These calculated values have been blurred a little, so none is exact.

The upper bound on the 3D migration barrier for diffusion of Be-site Zn via Be vacancies in wurtzite beryllium oxide (q=-2), according to approximate DFT-r2SCAN, is 1.48 eV.
We report the approximate DFT-r2SCAN metastable transition level (7+/6+) above E$_{v}$ for Mo replacing In paired with N replacing O in c-indium oxide (remark: the host may rearrange around Mo_In–N_O(+7); Mo_In–N_O(+7) may not be converged) as -0.6 eV.
Turning to Ga$_\text{i}$ migration in wurtzite zinc oxide (q=+3) (remark: In r2SCAN a form with the displaced host atom further from the guest, or the host further rearranged, lies up to 0.3 eV below the lowest compact form), the approximate DFT-HSE06 E$_{mig}$ within the (0 0 1) plane amounts to about 0.97 eV.
The pairing energy (E$_{F}$ at midgap, energy cost of separating the pair) obtained with approximate DFT-HSE06 for C replacing S paired with Mo replacing W in tungstenite (tungsten disulfide) (P6$_{3}$/mmc) is -0.02 eV.
For Au$_\text{i}$ migration in rhombohedral lithium tantalate (q=+1) (remark: The r2SCAN search in 80 sites also met a path whose top is at only about 1.3 eV), the upper bound on the 3D migration barrier expected from approximate DFT-r2SCAN is 1.7 eV.
The approximate DFT-r2SCAN data give the 3D migration barrier for diffusion of Al-site Cr via Al vacancies in fcc aluminum (remark: The lowest form has the vacancy as far from the guest as the definition allows, so they may repel, and be kept together only by the definition) as about 1.86 eV.
The predicted p-type Schottky barrier height for monolayer WS$_{2}$/Cu (110) (remark: this method failed a lab check: a barrier's change between two contacts, against spectra), using approximate r²SCAN+rVV10 with HSE06 band edges, is about 1.90 eV.
Method: approximate DFT-HSE06; property: migration energy along [0 0 1]; structure: Ta$_\text{i}$ migration in zircon-type hafnium silicate (q=+5); value: about 0.86 eV.
